Estimates, from a fitted model

Columns: ML-estimated forbidden gap [eV]; ML-estimated Debye temperature [kelvin]
Cs2SeBr6, 2.19 130
SbAlOs, 0.70 320
TmIn$_4$SbAs$_3$P, 0.41 230
Cu$_2$CdGeTe$_{1.12}$Se$_{2.88}$, 1.13 220
AlNd3S6, 2.65 300
Sr$_2$Ti$_4$O$_9$F$_2$, 3.11 490
KBr0.04F0.96, 9.82 320
K3Nb1.96Ta0.04AsSe11, 1.49 170
Ba$_{0.96}$Cu$_{0.04}$PdCl$_4$O$_{12}$, 2.57 210
Sr$_2$BiSbO$_6$, 2.81 380
NaSnAsSe$_4$, 1.69 160
Na0.15K2.85N, 1.09 180
Pb$_{0.8}$Ge$_{0.15}$Se$_{0.85}$Te$_{0.2}$, 0.39 160
Rb$_{1.95}$Cs$_{0.05}$Te, 2.98 120
BiEuTe₂O₉, 3.06 330
Ag2In2GeTe6, 0.86 160
Ga$_{1.9}$Cu$_{0.1}$O$_3$, 4.21 550
Lu$_7$P$_9$Se$_{27}$S$_6$, 1.98 180
Al$_{0.98}$Ga$_{0.02}$P, 2.50 530
SrRbVO4, 3.79 320
Pb$_{0.7}$Ag$_{0.3}$Se, 0.33 150
orthorhombic Eu$_{0.82}$Ca$_{0.18}$H$_2$ (Pnma, orthorhombic), 1.82 320
Rb$_2$PdBr$_{0.74}$Cl$_{3.26}$, 1.82 160
cadmium sulfite, 4.65 290